Machine-learning estimates, not calculations

Formula  Theory  Remark  Result
YI3(0001)/Hf2N2S(0001) stack  ML-r2SCAN+rVV10  -  separation work 0.27 J m⁻²
ZrC(100)/LaBr3(11-20) stack  ML-r2SCAN+rVV10  this method failed a lab check: work of separation  separation work 0.46 J m⁻²
Au(001) on Ca-ended CaZrO3(010) (orthorhombic perovskite structure)  ML-r2SCAN+rVV10  this method failed a lab check: a work of adhesion's change between two substrates  ideal work of separation (W_sep) 1 J m⁻²
P6/mmm ThNi2(10-11) on Cmcm NiB(111)  ML-r2SCAN+rVV10  -  separation work 3.63 J m⁻²
HfB2(0001)/CaHBr(001) stack  ML-r2SCAN+rVV10  this method failed a lab check: work of separation  separation work 0.43 J m⁻²
Nb(110)/Ca3WO6(10-1) stack  ML-r2SCAN+rVV10  this method failed a lab check: work of separation  separation work 2.28 J m⁻²
BaMg2Sb2(10-11)/AgYTe2(100) stack  ML-r2SCAN+rVV10  -  separation work 0.34 J m⁻²
Cu(111)/SrCuAs(11-20) stack  ML-r2SCAN+rVV10  this method failed a lab check: work of separation  separation work 1.89 J m⁻²
CrB4(001)/MnPt(101) stack  ML-r2SCAN+rVV10  -  separation work 3.83 J m⁻²
NbSi2(10-10)/Ta(110) stack  ML-r2SCAN+rVV10  -  separation work 5.26 J m⁻²
ThN(111)/RbI(100) stack  ML-r2SCAN+rVV10  this method failed a lab check: work of separation  separation work 0.39 J m⁻²
Im-3m Li(110) on C2/c Ba2ZnO3(001)  ML-r2SCAN+rVV10  this method failed a lab check: work of separation  separation work 1.05 J m⁻²